Machine-learning estimates, not calculations

estimated r2SCAN+rVV10 predicts that Pm-3n Nb3Ge(100) on P-3m1 CaMg2As2(0001) (remark: this method failed a lab check: work of separation) has a work of separation of 1.84 J/m².
estimated r2SCAN+rVV10 gives the LaPt₂(111) [Fd3̄m]/CaMg₂Sb₂(0001) [P3̄m1] interface (remark: this method failed a lab check: work of separation) a work of separation of 1.61 J/m².
estimated r2SCAN+rVV10 predicts that the ZnFe₂O₄(100) [Fd3̄m]/KAuO₂(010) [Pmmm] interface has a work of separation of 0.82 J/m².
estimated r2SCAN+rVV10 predicts that the Ta₂C(011̄1) [P3̄m1]/NbRu(101) [P4/mmm] interface has a work of separation of 4.44 J/m².
estimated r2SCAN+rVV10 predicts that P4/mcc NbTe4(110) on I4/mmm In(110) has a work of separation of 0.69 J/m².
estimated r2SCAN+rVV10 predicts that the Ta₄AlC₃(0001) [P6₃/mmc]/Au(111) [Fm3̄m] interface has a work of separation of 3.92 J/m².
estimated r2SCAN+rVV10 gives the LaBi(100) [Fm3̄m]/LaSF(001) [P4/nmm] interface (remark: this method failed a lab check: work of separation) a work of separation of 0.55 J/m².
estimated r2SCAN+rVV10 gives the Rh(111) [Fm3̄m]/ZrNi₃(0001) [P6₃/mmc] interface a work of separation of 5.22 J/m².
estimated r2SCAN+rVV10 predicts that the Hf(101̄1) [P6₃/mmc]/Ag₂F(011̄1) [P3̄m1] interface has a work of separation of 3.83 J/m².
estimated r2SCAN+rVV10 gives the Ni₂In₃(0001) [P3̄m1]/As₂S₃(010) [P2₁/c] interface (remark: this method failed a lab check: work of separation) a work of separation of 0.5 J/m².
estimated r2SCAN+rVV10 predicts that the YSi₂(001) [I4₁/amd]/TaMoN(001) [P4/nmm] interface has a work of separation of 1.4 J/m².
estimated r2SCAN+rVV10 gives C2/m TaTe2(20-1) on P4/mmm MnPt(101) a work of separation of 1.17 J/m².
estimated r2SCAN+rVV10 gives Pm-3m Ti3InN(100) on Cmcm ZrGe2(010) a work of separation of 3.3 J/m².
estimated r2SCAN+rVV10 predicts that Pm-3m Ti3InN(100) on C2/m TaSb2(20-1) has a work of separation of 2.2 J/m².
estimated r2SCAN+rVV10 predicts that the Pb(111) [Fm3̄m]/Na(100) [Im3̄m] interface has a work of separation of 0.74 J/m².
estimated r2SCAN+rVV10 predicts that the TiSi₂(010) [Cmcm]/CaMoO₄(001) [I4₁/a] interface (remark: this method failed a lab check: work of separation) has a work of separation of 1.84 J/m².
estimated r2SCAN+rVV10 predicts that the Ru(101̄0) [P6₃/mmc]/RuAl₂(111) [Fddd] interface (remark: this method failed a lab check: work of separation) has a work of separation of 4.04 J/m².
estimated r2SCAN+rVV10 predicts that the Sn(100) [I4₁/amd]/FeAs₂(010) [Pnnm] interface (remark: this method failed a lab check: work of separation) has a work of separation of 1.12 J/m².
estimated r2SCAN+rVV10 gives the SrCl₂(110) [Fm3̄m]/LaOF(100) [P4/nmm] interface a work of separation of 0.74 J/m².
estimated r2SCAN+rVV10 gives a Pt(111) coating on NiGe(210) (remark: this method has passed no lab check, and failed one on pairs that react) a work of separation of 3.38 J/m².
estimated r2SCAN+rVV10 gives the Ba₂SnO₄(001) [I4/mmm]/AlInP₂(001) [P4̄m2] [zincblende (100)] interface a work of separation of 0.99 J/m².
estimated r2SCAN+rVV10 predicts that the Pd₂₀Te₇(011̄2) [R3̄]/Ir₂Si(100) [Pnma] interface has a work of separation of 3.32 J/m².
estimated r2SCAN+rVV10 gives Cmcm CaTi2O4(001) on Pm-3n Mo3Ge(111) a work of separation of 2.25 J/m².
estimated r2SCAN+rVV10 predicts that P6/mmm MgB2(10-10) on Cmcm Pd3S(110) has a work of separation of 3.8 J/m².
estimated r2SCAN+rVV10 predicts that Pm-3m CuAu3(111) on I4/mmm Ba2ZrO4(001) (remark: this method failed a lab check: work of separation) has a work of separation of 0.83 J/m².
estimated r2SCAN+rVV10 gives the Ta₂N(0001) [P3̄1m]/BaSi₂O₅(100) [Pnma] interface (remark: this method failed a lab check: work of separation) a work of separation of 0.31 J/m².
estimated r2SCAN+rVV10 predicts that I4/mcm CoSn2(110) on Cmcm NbB(010) has a work of separation of 3.61 J/m².
estimated r2SCAN+rVV10 gives the Sr₂Ru₃O₁₀(100) [C2/m]/LaPt₂(111) [Fd3̄m] interface a work of separation of 3.75 J/m².
estimated r2SCAN+rVV10 predicts that Pm-3m VTc(110) on P63/mmc Zr2InN(0001) has a work of separation of 4.76 J/m².
estimated r2SCAN+rVV10 predicts that Al3Sc(111) on PtCoO2(11−20) (delafossite structure) (remark: this method has passed no lab check, and failed one on pairs that react) has a work of separation of 3.52 J/m².
estimated r2SCAN+rVV10 predicts that the TaB₂(0001) [P6/mmm]/Al(111) [Fm3̄m] interface has a work of separation of 4.2 J/m².
estimated r2SCAN+rVV10 predicts that the TmMg(110) [Pm3̄m]/SiO₂(101̄0) [P3₂21] interface (remark: this method failed a lab check: work of separation) has a work of separation of 3.52 J/m².